Properties predicted by machine learning for materials that may not exist (not first-principles results).

Calculations on crystalline Ti3VC4 on top of a-HfO2, with 4.5 interfacial O atoms per nm² with ML-r2SCAN (remark: a learned potential made the glass; this method failed a lab check) yield an effective work function of the metal on the dielectric of 3.68 eV.
Calculations on the (013) face of Sc3ZnTe (scandium zinc telluride) in Pnma, No. 62 with ML-r²SCAN+rVV10 yield a work function φ of 3.49 eV.
With ML-r2SCAN, we obtain for amorphous Fe61P15Nb24 (remark: a learned potential made the glass) a mass density of 7.61 g/cm3.
Calculations on Be(0001) on top of PtSi(011) with ML-r²SCAN+rVV10 (remark: this method failed a lab check) yield a W_sep of 2.30 J/m².